Approximate values: calculated results with some random noise added.

Modelling Cu migration by the vacancy mechanism in Nb (Im-3m, bcc, on Nb's site, paired with a vacancy of Nb) with approximate r²SCAN, one finds that the E_m (3D) is about 0.9 eV.
Modelling Ni migration by the vacancy mechanism in ZnO (P63mc, wurtzite, on Zn's site, paired with a vacancy of Zn, charge -2, unpaired electrons: 2) with approximate r²SCAN, one finds that the migration barrier ΔE_m in all three dimensions (upper limit) is 0.83 eV.
Within approximate HSE, the association energy for neutral pair from neutral constituents (energy released on pairing) for a sodium atom occupying a tin lattice site complexed with a nitrogen atom occupying an oxygen lattice site in alpha-tin(II) oxide comes to about -0.81 eV.
Within the approximate r²SCAN approximation, the solute segregation energy at the strongest trapping site for the Ir(Sr) alloy at 750 K takes the value -3.3 eV.
The entry for interstitial F at the In0.5Al0.5P/In0.5Ga0.5P(001) interface (1.55×10¹⁴ per cm²) records the approximate r²SCAN bulk-to-interface segregation energy ΔE_seg (In0.5Ga0.5P bulk reference) as -0.7 eV.
Our approximate HSE estimate of the association energy for Fermi energy at the conduction band edge (energy released on pairing) for Ge on Si's site next to Ge on Si's site in β-Si3N4 (P63/m) (remark: Ge_Si–Ge_Si(-4) has rearranged away from the named sites; Ge_Si–Ge_Si(-4) may not be converged; some electrons of Ge_Si–Ge_Si(-4) may be the host's own) is about -1.07 eV.
When a vacancy on the silicon sublattice complexed with an oxygen atom occupying a nitrogen lattice site in beta-trisilicon tetranitride (remark: the host may rearrange around O_N–v_Si(0); O_N–v_Si can rearrange into a lower defect; the host may rearrange around O_N(0); v_Si can rearrange into a lower defect) is treated with approximate HSE, the association energy for neutral pair from neutral constituents (energy released on pairing) is about 5.69 eV.
Entry for Re on Mo's site next to a vacancy of Mo in 2H-MoS2 (P63/mmc): approximate r²SCAN (0/−) thermodynamic transition level above the valence band edge = 0.31 eV.
Approximate HSE | Sc replacing Al, Ga or In at the interface of In0.5Al0.5P grown on (001) In0.5Ga0.5P (1.55×10¹⁴ per cm²) | bulk-to-interface segregation energy ΔE_seg (In0.5Al0.5P bulk reference) | about 0.0 eV
